Estimates, from a fitted model

# ML-estimated stiffness coefficient C11 [gigapascals]; ML-estimated mean atomic volume [Å³]; ML-estimated melting point T_m [K]
Ta0.8O0.2 342, 15.44, 2554
GeO 95, 15.04, 1023
GeO4Pd2 (R-3) 223, 11.75, 1483
O8TiW2 151, 16.56, 1591
Ge3WO9 138, 12.56, 1375
Co0.96Ni0.04 270, 11.12, 1673
Al0.8Co5.72Rh0.6W0.88 313, 11.78, 1572
CuClF 61, 16.46, 716
MoTiV 255, 15.51, 1959
Co0.97Fe0.03 (Fm-3m) 246, 11.22, 1721
CdPt 228, 16.60, 1547
Zr2.86N3.72O0.28 388, 11.23, 2561
InAsS4 (I-4) 34.7, 24.8, 893
LaPr2AsO7 (Fd-3m) 235, 14.07, 1949
La0.7Lu0.3 (P63/mmc) 51, 34.8, 1276
Fe5CdP 195, 12.90, 1298
MoTiTa 276, 16.91, 2288
Cu0.99Au0.01 170, 11.82, 1327
Ni0.9Cr0.1 277, 11.01, 1623
VRu4Sb12 174, 22.2, 1264
O0.12Al0.68Co6.32W0.88 287, 11.52, 1544
Pd1.44Au2.56 223, 16.04, 1433
CaTlF3 94, 17.35, 1107
SrGa 49.2, 31.4, 1105
GaB2Sb3 158, 20.9, 1102
AuFPb0.951 (Fd-3m) 92, 19.62, 755
ZrMn2Pt3 245, 15.88, 1879
Ge7Se3 80, 22.9, 804
Cs0.5K0.5ZnF3 115, 14.70, 1057
Fe0.2949Cu2.6543Al0.9088Be0.142 190, 12.34, 1185
Lu0.15Mg0.85 72, 24.2, 939
LiNi 109, 11.74, 995